Machine-learning estimates, not calculations

Compound & Theory & Remark & Work of separation [J/m²] \\
\hline
tetragonal niobium arsenide (001)/orthorhombic V6Si5(010) & estimated r²SCAN+rVV10 & - & 4.53 \\
tetragonal Hf3Si2(100)/cubic LaMg(110) & estimated r²SCAN+rVV10 & - & 2.46 \\
P4/mbm V3B2(100) on I4/m Hf5Te4(110) & estimated r²SCAN+rVV10 & - & 2.44 \\
hafnium monosilicide (111)/CuPd(110) interface & estimated r²SCAN+rVV10 & this method has passed no lab check, and failed one on pairs that react & 3.58 \\
cubic YAg(110)/hexagonal tantalum diboride (10-12) & estimated r²SCAN+rVV10 & - & 3.34 \\
tetragonal Zr5Te4(110)/cubic gold(111) & estimated r²SCAN+rVV10 & - & 1.51 \\
Ta-terminated ditantalum boride (001)/Pt3Sn(111) interface & estimated r²SCAN+rVV10 & this method has passed no lab check, and failed one on pairs that react & 4.79 \\
orthorhombic Ca3GeO(121)/orthorhombic Ca3SiO(100) & estimated r²SCAN+rVV10 & - & 2.05 \\